About these data: all values are estimated by a machine-learned model of the named method and are neither calculated nor measured. Some random noise has been added.

In the ML-estimated r2SCAN meta-GGA description of an interstitial sulfur atom at the interface that Si (100) forms with Nb<sub>3</sub>Pt (remark: an idealized interface), the segregation energy (best interface site versus semiconductor bulk, negative values favour pile-up) is -2.58 eV.
Method: ML-estimated r2SCAN meta-GGA; property: segregation energy; structure: substitutional nitrogen on the Ge site at the Sb/Ge (100) interface (remark: an idealized interface); value: -1.51 eV.
The ML-estimated r2SCAN meta-GGA prediction for the dopant segregation energy (best interface site relative to the semiconductor interior, negative if the interface is preferred) of an extra manganese atom between lattice sites sitting between the WSi<sub>2</sub> film and the Ge (100) surface (remark: an idealized interface) is about -2.1 eV.
For the copper interstitial in the interfacial region of Y/Si (110) (remark: an idealized interface), we find the ML-estimated r2SCAN meta-GGA bulk-to-interface segregation energy to be about -2.15 eV.
